Estimates from a network trained on simulations:

compound	symmetry	theory	remark	result
Pd on Si(110)	-	ML-r2SCAN with HSE06 band edges	this method failed a lab check	electron barrier 0.58 eV
Ti9W7N24	R3	ML-DFT-r2SCAN	-	bulk modulus 263 GPa